Machine-learning estimates, not calculations

Crystal	Functional	Remark	Work of separation W_sep [J/m^2]
WB (112) on a NdTe (100) substrate	ML-estimated r2SCAN+rVV10	-	2.12
Mo₂B (101) on a SrSn (010) substrate	ML-estimated r2SCAN+rVV10	-	1.65
TiRu (100) on a TiO₂ (100) (P4₂/mnm) substrate	ML-estimated r2SCAN+rVV10	this method failed a lab check: work of separation	2.94
Pnma Ni2Si(001) on C2/m Ga4GeO8(20-1)	ML-estimated r2SCAN+rVV10	this method failed a lab check: work of separation	0.87
TaMoN (001) on a Ti₂GaC (0001) substrate	ML-estimated r2SCAN+rVV10	-	3.33
BiOI (001) on an As₂S₃ (010) substrate	ML-estimated r2SCAN+rVV10	-	0.21
Cu₃Sn (100) on a CoGa (110) substrate	ML-estimated r2SCAN+rVV10	-	2.65
F-43m InAs(100) on Fm-3m NaI(100)	ML-estimated r2SCAN+rVV10	-	0.44
Nb₂Se (100) on a Ti₅Al₂C₃ (0001) substrate	ML-estimated r2SCAN+rVV10	-	3.13
MgSe₂ (100) on an InGaSb₂ (001) [zincblende (100)] substrate	ML-estimated r2SCAN+rVV10	-	0.69
rhombohedral Al₂O₃ (0001) on a PbF₂ (111) substrate	ML-estimated r2SCAN+rVV10	-	1.31
Fd-3m LaPt2(100) on Pm-3m LaMg(100)	ML-estimated r2SCAN+rVV10	-	2.69